1. Cs2RbNa2ReO6 (C2/m, monoclinic): ML-r²SCAN spacing of the two lowest CBs 0.30 eV
2. Co16H18BrIO4 (P21, monoclinic): ML-r²SCAN+rVV10 spacing of the two lowest CBs 0.04 eV
3. rubidium cesium copper antimonide Rb3Cs2CuSb2 (R-3m, rhombohedral): ML-r²SCAN+rVV10 spacing of the two lowest CBs 0.61 eV
4. lead protactinium oxide PbPa2O6 (P-3m1, trigonal): ML-r²SCAN spacing of the two lowest CBs 0.12 eV
5. Ca3AsBr2Cl (P4/mmm, tetragonal): ML-r²SCAN+rVV10 spacing of the two lowest CBs 0.00 eV
6. Gd2CoAg3S6 (R3m): ML-r²SCAN spacing of the two lowest CBs 0.27 eV
7. Cd2F3Cl (C2/m): ML-r²SCAN+rVV10 spacing of the two lowest CBs 2.91 eV
8. Cs4BiPa3O12 (Im-3m): ML-r²SCAN spacing of the two lowest CBs 1.95 eV